Surrogate-model predictions

ML-estimated r2SCAN+rVV10 predicts that MgSiAs2(001) [I-42d] grown on ZnGa2O4(100) [Fd-3m] has a work of separation of 2.94 J/m².
ML-estimated r2SCAN+rVV10 gives Im-3m Mo(110) on Fm-3m LiCl(100) (remark: this method failed a lab check: work of separation) a work of separation of 0.45 J/m².